Rough figures, taken from calculations and perturbed at random

crystal; space group; case; method; remark; result
baddeleyite-type HfO2; -; defect pair of copper in an interstitial position and carbon substituting for oxygen (Cu_i–C_O); approximate HSE06 hybrid DFT; "the host may rearrange around C_O–Cu_i(-3); a level of C_O–Cu_i may be missing"; pairing energy for (C_O-Cu_i)^3- formed from C_O^2- + Cu_i^- (positive = bound) 1.27 eV
theta-Al2O3; C2/m; defect pair of silicon substituting for aluminum and nitrogen substituting for oxygen (Si_Al–N_O); approximate HSE06 hybrid DFT; -; pairing energy for neutral defects (positive = bound) 4.93 eV